Surrogate-model predictions

## orthorhombic ScGe(010)/cubic Fe(100) junction
ML-estimated r2SCAN+rVV10 results
work of separation: 3.1 J/m²

## P42/nmc Nb4O5(100) on Pa-3 PdAs2(110)
ML-estimated r2SCAN+rVV10 results
work of separation: 2.7 J/m²

## cubic KTaO3(110)/orthorhombic SrSnO3(001) junction
ML-estimated r2SCAN+rVV10 results
work of separation: 3 J/m²

## C15 ZrW2(100)/orthorhombic RuB2(110) junction
ML-estimated r2SCAN+rVV10 results
work of separation: 4.8 J/m²

## α-Ti3AlC2(0001)/fcc Rh(100) junction
ML-estimated r2SCAN+rVV10 results
work of separation: 6.2 J/m²

## P21/m In6S7(001) on Pnma PbBr2(001)
ML-estimated r2SCAN+rVV10 results
work of separation: 0.3 J/m²

## CuPd(110) on CaCO3(10−14) (calcite structure)
ML-estimated r2SCAN+rVV10 results
remark: this method failed a lab check: a work of adhesion's change between two substrates
work of separation: 0.7 J/m²

## monoclinic Nb6C5(110)/cubic TmAu(100) junction
ML-estimated r2SCAN+rVV10 results
work of separation: 3.4 J/m²